ML estimates (not simulated directly).

crystal & space group & system & functional & remark & result \\
\hline
K3Bi(PO4)2 & P21/m & (100) surface & ML-r2SCAN+rVV10 & - & surface energy per unit area 0.44 J/m^2 \\
K$_{2}$Sn$_{2}$Se$_{3}$ & Pmmn & Br$_{\mathrm{Se}}$ & ML-r2SCAN with HSE06 band edges & further charges may be stable & trap level E$_{t}$ − E$_{v}$ (0/-) 1.40 eV \\
Sr$_{6}$Mg$_{12}$Hg$_{2}$Te$_{3}$O$_{31}$ & P$\bar{1}$ & - & ML-r²SCAN & - & predicted E$_{gap}$ 2.42 eV \\
YHfCAs & P63mc & - & ML-HSE & - & predicted E$_{gap}$ 0.00 eV \\
interface of β-Ga$_{0.75}$Al$_{1.25}$O$_{3}$ with β-Ga$_{1.75}$In$_{0.25}$O$_{3}$, pseudomorphic on β-AlIn$_{0.5}$Ga$_{0.5}$O$_{3}$(010) & - & - & an ML model of a dielectric-dependent hybrid+SOC & this method failed a lab check & conduction band offset of β-In$_{0.25}$Ga$_{1.75}$O$_{3}$ with respect to β-Al$_{1.25}$Ga$_{0.75}$O$_{3}$ -1.44 eV \\
Al$_{10}$Zn$_{3}$CoSi$_{2}$O$_{23}$ & R$\bar{3}$m & - & ML-GW (G0W0@HSE06) & - & predicted E$_{gap}$ 5.81 eV \\
RbGd(HfO$_{3}$)$_{2}$ & R$\bar{3}$ & (0001) surface plane & ML-r²SCAN & - & IP 4.08 eV \\
Ta$_{3}$Ti$_{3}$Al$_{3}$C$_{7}$ & R$\bar{3}$m & - & ML-r2SCAN, from the Fermi surface & - & mean plasma energy ħω_p 3.21 eV \\
YIr/InAs(001) stack & - & - & ML-r²SCAN & - & interface energy per unit area -0.33 J/m^2 \\
Ta3InO2F12 & P21 & - & ML-HSE & - & predicted E$_{gap}$ 4.45 eV \\
La(001) bonded to N-terminated Ta$_{2}$N($\bar{1}$2$\bar{1}$1) (ε-Fe2N structure) & - & - & ML-r2SCAN+rVV10 & this method failed a lab check & interfacial cleavage energy 2.70 J/m^2 \\
Ag$_{8}$Ir$_{2}$Au & C2/m & (010) surface plane & ML-r²SCAN & - & work function φ 4.51 eV \\
BaGa4O7 & C2/c & (110) surface, from the bulk band edges & ML-HSE & - & IP 6.94 eV \\
Sr2GeO4 & P21/c & Al on Ge's site & ML-r2SCAN with HSE06 band edges & further charges may be stable & trap level E$_{t}$ − E$_{v}$ (0/-) 1.53 eV \\
AuPb2 on AlGaN2(0001) & - & - & ML-r2SCAN with HSE06 band edges & this method failed a lab check & electron barrier height 1.42 eV \\
C4H6F4O2 & P21/c & - & ML-r2SCAN+rVV10 & - & effective mass of electrons 2.45 m_e \\
Ga4SbAs3 & P-43m & (100) surface, from the bulk band edges & ML-r2SCAN+rVV10 & - & IP 4.84 eV \\
hexagonal Nb$_{2}$AlC(0001) on a cubic BAs(110) substrate & - & - & ML-r2SCAN+rVV10 with HSE06 band edges & this method failed a lab check & electron barrier height 1.17 eV \\
amorphous SiO$_{2}$/HfO$_{2}$ with a mixed-oxide dipole layer (50% Ho, 50% W) & - & - & ML-r²SCAN & a learned potential made the glass; this method failed a lab check; the HfO2 is largely crystalline & change in threshold voltage -0.187 V \\
Sb$_{19}$Si$_{7}$Se$_{69}$S$_{5}$ glass & - & - & ML-r2SCAN+rVV10 & a learned potential made the glass & Young's modulus of elasticity 15.9 GPa \\
V$_{3}$Nb$_{4}$Au & Pmmm & - & ML-r²SCAN & - & predicted E$_{gap}$ 0.00 eV \\
Ba$_{2}$Mg$_{2}$FeAs$_{7}$ & R3m & - & ML-HSE & - & predicted E$_{gap}$ 0.00 eV \\
Mo$_{2}$Tc$_{5}$Ge$_{2}$ & Cmcm & - & ML-r²SCAN & - & room-temperature resistivity 58 μΩ cm \\
V$_{8}$Cr$_{2}$Tc & Aea2 & - & ML-r²SCAN & - & predicted E$_{gap}$ 0.00 eV \\